# Values estimated by a neural network for real and hypothetical materials

ML-r2SCAN predicts that Ti₁₀HgPbSb₄ in I422, no. 97 has an ε″ (interband, 5 eV) of 9.8.
ML-r2SCAN predicts that HfV₇ in P4/mmm, no. 123 has an ε″ (interband, 5 eV) of 9.4.